Values estimated by a neural network for real and hypothetical materials:

We ran ML-r2SCAN on Mg<sub>3</sub>ScZn<sub>10</sub>Au<sub>8</sub> [Fmmm, #69] and found that its resistivity–mean free path product (ρλ) is 15.6 ×10⁻¹⁶ Ω m².

When Gd<sub>3</sub>O<sub>2</sub> [R-3m, #166] is calculated with ML-r2SCAN, the Fermi-level spin polarization is -4 %.

We ran ML-r2SCAN on Sr3GaAl3Ge2 [P-62m] and found that its bandgap calculated with spin–orbit coupling (SOC) is 0.00 eV.

When Y<sub>3</sub>BiN<sub>2</sub> [I4/mmm, #139] is calculated with ML-r2SCAN, the interband contribution to ε<sub>2</sub> at 0.75 eV is 8.3.

When La2Mn7Fe7Cu2Sn2 [P-4m2] is calculated with ML-r2SCAN, the L* (CIELAB colour) is 77.4.

When AgAu<sub>5</sub> [Cmmm, #65] is calculated with ML-r2SCAN, the wavelength of the dip in reflectivity is 471 nm.

When CeYNi<sub>4</sub>Ag<sub>3</sub> [P4<sub>2</sub>/n, #86] is calculated with ML-r2SCAN, the cohesive energy is 4.04 eV/atom.

We ran ML-r²SCAN with HSE06 band edges on PdGe on SiGe(001) (remark: this method failed a lab check) and found that its Φ<sub>Bp</sub> is 0.25 eV.